monolayer HfSe2 on VS2; ML-r²SCAN+rVV10; unrelaxed work of separation W_sep 0.3 J/m^2
single-layer ZrSe₂ contacted by TaSe₂; ML-r²SCAN+rVV10; unrelaxed work of separation W_sep 0.3 J/m^2
monolayer PtTe2 on CoSi2(110); ML-r²SCAN+rVV10; unrelaxed work of separation W_sep 1.2 J/m^2
single-layer α-In₂Se₃ (tetrahedral In down) contacted by In (10-10); ML-r²SCAN+rVV10; unrelaxed work of separation W_sep 0.3 J/m^2
single-layer MoSi₂N₄ contacted by Al (110); ML-r²SCAN+rVV10; unrelaxed work of separation W_sep 0.3 J/m^2
single-layer Bi₂Te₃ contacted by NbC (100); ML-r²SCAN+rVV10; unrelaxed work of separation W_sep 0.6 J/m^2
single-layer SnS contacted by Sb (0001); ML-r²SCAN+rVV10; unrelaxed work of separation W_sep 0.3 J/m^2
single-layer HfSe₂ contacted by Ta₂Se; ML-r²SCAN+rVV10; unrelaxed work of separation W_sep 0.4 J/m^2
single-layer WSi₂N₄ contacted by Rh (110); ML-r²SCAN+rVV10; unrelaxed work of separation W_sep 0.8 J/m^2
single-layer SnS₂ contacted by Rh (100); ML-r²SCAN+rVV10; unrelaxed work of separation W_sep 5.8 J/m^2
single-layer HfSe₂ contacted by Au (100); ML-r²SCAN+rVV10; unrelaxed work of separation W_sep 0.7 J/m^2
single-layer GaTe contacted by NbSe₂; ML-r²SCAN+rVV10; unrelaxed work of separation W_sep 0.3 J/m^2
single-layer SnSe contacted by TiTe₂; ML-r²SCAN+rVV10; unrelaxed work of separation W_sep 0.4 J/m^2
single-layer ZrNCl contacted by RhTe₂; ML-r²SCAN+rVV10; unrelaxed work of separation W_sep 0.2 J/m^2
single-layer ZrNCl contacted by 1T-TaS₂; ML-r²SCAN+rVV10; unrelaxed work of separation W_sep 0.2 J/m^2
single-layer GaTe contacted by NbC (100); ML-r²SCAN+rVV10; unrelaxed work of separation W_sep 0.5 J/m^2